LaS on Si(110) by ML-DFT (r2SCAN) → interface energy 1.1 J/m²